a-Zr0.8Y0.2O1.9 was studied in ML-r2SCAN+rVV10 (remark: a learned potential made the glass), where its volumetric mass density equals 5.46 g cm⁻³.

The point defect N_S in Ba2BiInS5 (No. 36) was studied in ML-DD-RSH-CAM (remark: further charges may be stable), where its E(0/-) - E_VBM equals 0.81 eV.

The point defect Cu_Cd in Cd2SnSiP4 (No. 82) (at the chemical potential limit most favorable to the defect) was studied in ML-r2SCAN with HSE06 band edges (remark: further charges may be stable), where its midgap formation energy equals 0.41 eV.

Within ML-r2SCAN, RbRuOF5 (P1) is found to have a mh* of 30.9 m₀.

Ra3Sb6Si4O26 (No. 189) was studied in ML-r2SCAN, where its εs equals 9.7.

Within ML-r2SCAN, PdAu2Si2 (C2/c) is found to have a heat of formation of -0.16 eV per atom.

The (211) surface of CsS (I4/mmm) (from the bulk band edges) was studied in ML-r2SCAN, where its E_vac − E_VBM equals 3.06 eV.

Mg2ThGeN4 (Pmn21) was studied in ML-r2SCANh, where its εs equals 13.8.

Within ML-r2SCAN+rVV10, amorphous Al62B21Mg11Si6 oxide (remark: a learned potential made the glass) is found to have an E_form of -3.04 eV per atom.

Within an ML model of a dielectric-dependent hybrid + spin-orbit coupling, the junction between KTaO3 and SrSnO3 grown on PbZr0.25Ti0.75O3(001) (remark: this method failed a lab check) is found to have a conduction band step from the first layer to the second layer of 0.28 eV.

the junction between InAlP (In content 37.5%) and AlGaAs (Al content 75%) grown on Zn0.625Cd0.375Se(001) was studied in ML-HSE06 + spin-orbit coupling (remark: this method failed a lab check), where its valence band step from the second layer to the first layer equals -0.35 eV.

Pb(001) bonded to ThO2(111) was studied in ML-r2SCAN+rVV10 with HSE06 band edges, where its φBn equals 2.60 eV.

a-Y0.68Al0.26Ti0.06O1.53 was studied in ML-r2SCAN (remark: a learned potential made the glass), where its estimated E_gap (incl. tail states) equals 3.71 eV.

Ba2AlNi5Ge4P5 (P-42m) was studied in ML-r2SCAN, where its bulk modulus equals 95 GPa.

the junction between InPSb (Sb content 12.5%) and GaAsP (P content 43.75%) grown on InP(110) was studied in ML-HSE06 + spin-orbit coupling (remark: this method failed a lab check), where its conduction band step from the first layer to the second layer equals -0.05 eV.

C26H32F2S2 (No. 2) was studied in ML-r2SCAN+rVV10, where its bulk modulus equals 10.9 GPa.

Within ML-r2SCAN, NaCd2BiSe4 (No. 82) (temperature: 300) is found to have an isotopically pure average lattice thermal conductivity at 300 K (r2SCAN, BTE) of 0.80 W/m·K.

Within ML-r2SCAN+U, ZnRh3O6 (No. 65) is found to have a heat of formation of -1.06 eV per atom.

a-Ge0.23Si0.06S0.71 was studied in an ML model of a learned potential, where its volumetric mass density equals 2.14 g cm⁻³.

Within ML-r2SCAN, the interface between CaRe and a-Al2O3 (remark: a learned potential made the glass; this method failed a lab check) is found to have an EWF of 3.26 eV.

Rb3P2Ru3OF15 (Fddd) was studied in ML-r2SCAN, where its εs equals 6.39.

In17PaW2OsO36 (No. 1) was studied in ML-r2SCAN, where its bulk modulus equals 163 GPa.

The neutral point defect V_O in NaYAs2O7 (No. 5) (in the oxygen-rich limit) was studied in ML-r2SCAN, where its ΔEf equals 2.39 eV.

Sr3N2 (No. 206) was studied in ML-r2SCAN, where its εs equals 15.1.

crystalline WZrN2 on amorphous ZrO2 was studied in ML-r2SCAN (remark: a learned potential made the glass), where its work of separation with slabs frozen at the interface geometry equals 1.66 J/m².

BaPdPtAl (No. 160) was studied in ML-r2SCAN, where its plasma frequency ωp equals 4.49 eV.

a-AlBSiOxNy (Al:B:Si = 80:11:9, O:N = 67:33) was studied in ML-r2SCAN (remark: a learned potential made the glass), where its dielectric constant κ (static) equals 8.5.

Within ML-r2SCAN+U, BaMn(CO3)2 (No. 148) (remark: without LO-TO splitting) is found to have a maximum zone-center phonon frequency (no LO-TO splitting) of 1409 cm-1.

Within ML-r2SCAN+rVV10, Au(001) bonded to LaInO3(100) (remark: this method failed a lab check) is found to have a work of separation (WoS) of 1.07 J/m².

Within ML-r2SCAN+rVV10, As(0001)/monolayer MoS2 is found to have an unrelaxed interfacial cleavage energy of 0.28 J/m².

a-In0.49Ga0.32La0.19O1.5 was studied in ML-r2SCAN+rVV10 (remark: a learned potential made the glass), where its volumetric mass density equals 6.26 g cm⁻³.

a-Al0.55C0.45 (mass density 2.567 g cm⁻³) was studied in ML-r2SCAN+rVV10 (remark: a learned potential made the glass), where its elastic modulus equals 218 GPa.